Formula & Space group & Theory & Average electron effective mass [m₀] \\
\hline
Ba₅Ga₃W₂O₁₅ & C2/m & ML-r²SCAN+U & 3.4 \\